Machine-learning estimates, not calculations

At the ML-predicted r2SCAN+rVV10 level, a Zr2Se (010)/Pd (111) junction shows an ideal work of separation of 4.12 J/m2.
According to ML-predicted r2SCAN+rVV10, Cmcm CaAg(001) on I4/mmm Pa(101) has an ideal work of separation of 2.04 J/m2.